Estimates, from a fitted model

For each compound: ML-estimated mean atomic volume [Å³]; ML-estimated Debye temperature θ_D [K]; ML-estimated bulk modulus K [GPa]
Rh34Se11 | 14.85 310 189
Nd0.4Sm0.6 | 33.6 160 35.4
ZnCrH14O8F4 | 8.71 390 27.8
CaGa4 | 20.2 270 59
HoGa4Co | 16.79 350 101
LaBi5O9 | 16.60 260 70
Y5As2 | 26.4 290 65
YZr2Ge4 | 19.38 380 110
MnAl2F8 (P-4n2) | 12.32 520 85
Li3CaBH4N4 | 9.51 510 44.4
KIrCl4 | 25.7 160 18.8
Sr3Nb2ZnO9 | 12.86 400 146
In2GaF5 | 17.52 200 22.1
Na3Ti3SnO9F | 11.74 510 113
LaAsS4 | 24.6 250 41.8
Ba3SiCl2O4 | 20.6 270 55
TiYErO5 | 13.24 480 142
B6BrK2O10Rb | 13.58 430 51
K2TiGeO5 | 14.98 430 66
Zr3H9N | 8.22 510 98
PrLiMnS4 | 20.1 290 56
Na3ScS3 | 21.9 350 38.4
Li2La3SbO8 | 13.11 420 105
YZnPb | 23.7 250 64
GdBrO2 | 18.38 250 72
BaTb2O4 | 15.90 370 119
Ba2S2O9 (P3_1) | 14.57 310 53
Na2AgN | 18.31 270 38.7
CaY3MoN11O28 | 14.09 290 28.0
SrCuAs2O7 | 13.51 370 62
Yb2GeBi2O8 (Pbcn) | 13.87 330 104
DyIrSi3 | 16.81 360 140